Machine-learning estimates, not calculations

Formula  Space group  System  Theory  Result
monoclinic hafnia  P2$_1$/c, no. 14  pair made of a substitutional zirconium impurity at the hafnium site and interstitial sodium  estimated DFT-HSE06  binding energy (positive if they attract) (Fermi level at mid-gap) 0.04 eV
zinc-blende ZnS  F-43m  Ca on Zn's site next to Mo on Zn's site  ML-DFT-HSE06  binding energy (positive if they attract) (Ca_Zn(0) + Mo_Zn(+1) → Ca_Zn–Mo_Zn(+1)) 0.13 eV
α-aluminum oxide  R$\bar{3}$c, no. 167  pair made of a substitutional silicon impurity at the aluminum site and a substitutional tungsten impurity at the aluminum site  ML-DFT-HSE06  binding energy (positive if they attract) (between neutral defects) 1.8 eV
alpha-quartz SiO2  P3221  F on O's site next to interstitial Cu  ML-predicted DFT-HSE06  binding energy (positive if they attract) (Fermi level at the valence band's top) -1.83 eV
wurtzite aluminum nitride  -  pair made of a substitutional tungsten impurity at the aluminum site and a substitutional zirconium impurity at the aluminum site  ML-DFT-HSE06  binding energy (positive if they attract) (W_Al(0) + Zr_Al(0) → W_Al–Zr_Al(0)) 1.09 eV
HfSiO4  I41/amd  P on Hf's site next to Se on O's site  estimated DFT-HSE06  binding energy (positive if they attract) (P_Hf(-1) + Se_O(0) → P_Hf–Se_O(-1)) 1.42 eV
zinc-blende Si$_{0.5}$Ge$_{0.5}$  -  pair made of the germanium vacancy and interstitial nitrogen, an ordered alloy  ML-DFT-HSE06  binding energy (positive if they attract) (v_Ge(-1) + N_i(0) → v_Ge–N_i(-1)) 2.69 eV
3C-silicon carbide  F$\bar{4}$3m, no. 216  pair made of a substitutional selenium impurity at the silicon site and a substitutional tellurium impurity at the carbon site  estimated DFT-HSE06  binding energy (positive if they attract) (between neutral defects) 0.3 eV
disilicon dinitride oxide  Cmc2$_1$, no. 36  pair made of the silicon vacancy and interstitial sodium  ML-predicted DFT-HSE06  binding energy (positive if they attract) (v_Si(-4) + Na_i(+1) → v_Si–Na_i(-3)) 5.14 eV
monoclinic zirconium dioxide  P2$_1$/c, no. 14  pair made of a substitutional niobium impurity at the zirconium site and a substitutional tungsten impurity at the zirconium site  ML-estimated DFT-HSE06  binding energy (positive if they attract) (between neutral defects) 0.09 eV
α-stannous oxide  -  pair made of a substitutional sulfur impurity at the oxygen site and a substitutional titanium impurity at the tin site  surrogate DFT-HSE06  binding energy (positive if they attract) (between neutral defects) 0.03 eV
rutile stannic oxide  -  pair made of a substitutional aluminum impurity at the tin site and a substitutional calcium impurity at the tin site  estimated DFT-HSE06  binding energy (positive if they attract) (Al_Sn(-1) + Ca_Sn(-2) → Al_Sn–Ca_Sn(-3)) -0.71 eV
wurtzite beryllia  P6$_3$mc, no. 186  pair made of a substitutional arsenic impurity at the beryllium site and a substitutional lutetium impurity at the beryllium site  ML-DFT-HSE06  binding energy (positive if they attract) (between neutral defects) 3.91 eV
c-boron nitride  -  pair made of a substitutional lithium impurity at the boron site and a substitutional tungsten impurity at the boron site  ML-predicted DFT-HSE06  binding energy (positive if they attract) (Li_B(-2) + W_B(+3) → Li_B–W_B(+1)) 3.94 eV
IGZO  P2/m, no. 10  pair made of a substitutional arsenic impurity at the gallium site and a substitutional iron impurity at the indium site, an ordered alloy  ML-estimated DFT-HSE06  binding energy (positive if they attract) (between neutral defects) 0.56 eV
hexagonal lanthana  -  pair made of a substitutional cadmium impurity at the lanthanum site and a substitutional rhenium impurity at the lanthanum site  ML-estimated DFT-HSE06  binding energy (positive if they attract) (Cd_La(-1) + Re_La(0) → Cd_La–Re_La(-1)) 0.33 eV
tetragonal SrTiO3  I4/mcm  Be on Ti's site next to interstitial N  surrogate DFT-HSE06  binding energy (positive if they attract) (Be_Ti(-1) + N_i(+2) → Be_Ti–N_i(+1)) 1.63 eV
cubic indium(III) oxide  -  pair made of a substitutional calcium impurity at the indium site and a substitutional potassium impurity at the indium site  ML-predicted DFT-HSE06  binding energy (positive if they attract) (Ca_In(0) + K_In(+1) → Ca_In–K_In(+1)) 1.33 eV
wurtzite gallium(III) nitride  -  pair made of a substitutional beryllium impurity at the gallium site and a substitutional lanthanum impurity at the gallium site  ML-DFT-HSE06  binding energy (positive if they attract) (Be_Ga(0) + La_Ga(+1) → Be_Ga–La_Ga(+1)) 1.04 eV
zinc-blende GaAs  F-43m  Ga on As's site next to interstitial Na  surrogate DFT-HSE06  binding energy (positive if they attract) (Ga_As(0) + Na_i(+1) → Ga_As–Na_i(+1)) 0.27 eV
zinc-blende gallium(III) phosphide  F$\bar{4}$3m, no. 216  pair made of a substitutional selenium impurity at the phosphorus site and a substitutional strontium impurity at the gallium site  surrogate DFT-HSE06  binding energy (positive if they attract) (Se_P(+1) + Sr_Ga(-1) → Se_P–Sr_Ga(0)) 0.63 eV
quartz-type germania  -  pair made of a substitutional cadmium impurity at the germanium site and a substitutional titanium impurity at the germanium site  ML-estimated DFT-HSE06  binding energy (positive if they attract) (Fermi level at the host's own trapped hole's level) 0.41 eV
cubic indium(III) phosphide  F$\bar{4}$3m, no. 216  pair made of a substitutional hafnium impurity at the indium site and interstitial chlorine  ML-estimated DFT-HSE06  binding energy (positive if they attract) (Hf_In(+1) + Cl_i(-1) → Hf_In–Cl_i(0)) 0.61 eV
diamond cubic Si  Fd-3m  Fe on Si's site next to Ga on Si's site  estimated DFT-HSE06  binding energy (positive if they attract) (Fe_Si(+1) + Ga_Si(-1) → Fe_Si–Ga_Si(0)) 0.7 eV
beta-silicon nitride  -  pair made of a substitutional tin impurity at the silicon site and a substitutional yttrium impurity at the silicon site  estimated DFT-HSE06  binding energy (positive if they attract) (Sn_Si(0) + Y_Si(+1) → Sn_Si–Y_Si(+1)) 0.2 eV
β-Ga2O3  C2/m  Ti on Ga's site next to interstitial Li  surrogate DFT-HSE06  binding energy (positive if they attract) (Ti_Ga(+1) + Li_i(+1) → Ti_Ga–Li_i(+2)) -0.38 eV
carbon  Fd$\bar{3}$m, no. 227  pair made of beryllium at a substitutional site and vanadium at a substitutional site  estimated DFT-HSE06  binding energy (positive if they attract) (between neutral defects) 4.73 eV
wurtzite zinc(II) oxide  P6$_3$mc, no. 186  pair made of a substitutional bromine impurity at the oxygen site and interstitial hydrogen  ML-DFT-HSE06  binding energy (positive if they attract) (between neutral defects) -0.5 eV
rhombohedral LAO  -  pair made of a substitutional gallium impurity at the aluminum site and a substitutional nitrogen impurity at the oxygen site  ML-estimated DFT-HSE06  binding energy (positive if they attract) (Ga_Al(0) + N_O(+4) → Ga_Al–N_O(+4)) 0.17 eV
cubic cerium dioxide  -  pair made of a substitutional silver impurity at the cerium site and a substitutional tungsten impurity at the cerium site  ML-DFT-HSE06  binding energy (positive if they attract) (Fermi level at mid-gap) 1.22 eV
ordered Hf$_{0.5}$Zr$_{0.5}$O$_2$  Pc, no. 7  pair made of a substitutional carbon impurity at the zirconium site and interstitial manganese, an ordered alloy  surrogate DFT-HSE06  binding energy (positive if they attract) (C_Zr(-2) + Mn_i(-1) → C_Zr–Mn_i(-3)) 2.4 eV
rutile titania  -  pair made of a substitutional zinc impurity at the titanium site and interstitial nitrogen  estimated DFT-HSE06  binding energy (positive if they attract) (Zn_Ti(-2) + N_i(+1) → Zn_Ti–N_i(-1)) 0.47 eV